Ta2AlSi2Ni9 [P42/mmc] by ML-r²SCAN → plasma frequency 2.7 eV
La3Fe2CuRh15 [Immm] by ML-r²SCAN → plasma frequency 3.1 eV
ScTi2CuAg2Pd3 [R-3m] by ML-r²SCAN → plasma frequency 3.0 eV
AlZn3In5Ir6Pt5 [Pm] by ML-r²SCAN → plasma frequency 4.7 eV
La2PtIn [Cmcm] by ML-r²SCAN → plasma frequency 3.1 eV
Al12Pd2Pt [Ccce] by ML-r²SCAN → plasma frequency 4.4 eV
TiHfCIn [P63mc] by ML-r²SCAN → plasma frequency 3.8 eV
Ag2Ga5Al5 [Im-3m] by ML-r²SCAN → plasma frequency 7.4 eV
SrZr9Al2Ir [P3m1] by ML-r²SCAN → plasma frequency 2.2 eV
Nb3N4 [C2/m] by ML-r²SCAN → plasma frequency 3.9 eV
LaAl2In2 [I4/mmm] by ML-r²SCAN → plasma frequency 5.2 eV
Ba11Sb10 [Immm] by ML-r2SCAN+rVV10 → plasma frequency 0.4 eV
La3YMg4Ni2 [P-1] by ML-r²SCAN → plasma frequency 2.3 eV
ZnCo2CuPt2W2 [I-43m] by ML-r²SCAN → plasma frequency 2.7 eV
Zr2Ag3Au2 [Cmmm] by ML-r²SCAN → plasma frequency 3.9 eV
Mn5Tl2Pd20Pt5 [P4/mmm] by ML-r²SCAN → plasma frequency 4.1 eV
Ca4BiSb3Pt4 [C2/m] by ML-r2SCAN+rVV10 → plasma frequency 3.2 eV
Ba8Zr9Co24Ag2Au3 [P-6m2] by ML-r²SCAN → plasma frequency 1.9 eV
Ba4Ni3Ag [Pm] by ML-r²SCAN → plasma frequency 2.0 eV
WIrRh2 [P4/mmm] by ML-r²SCAN → plasma frequency 6.0 eV
LuAl8V5CuNi4 [Pmm2] by ML-r²SCAN → plasma frequency 1.7 eV
La5Al38Rh3 [I41/amd] by ML-r²SCAN → plasma frequency 2.9 eV
NiCu2Zn3 [P4/mmm] by ML-r²SCAN → plasma frequency 7.9 eV
Zr3NiPt2Rh3 [P-62m] by ML-r²SCAN → plasma frequency 3.3 eV